A fitted model's guesses for materials that may not exist.

La2Mg2Be15 in R-3m, rhombohedral was studied in ML-r2SCAN, where its real part ε1 of the complex permittivity for 633 nm light equals -1.5.
Y2AuGa6 in P-3m1, trigonal was studied in ML-r2SCAN, where its real part ε1 of the complex permittivity for 633 nm light equals -4.8.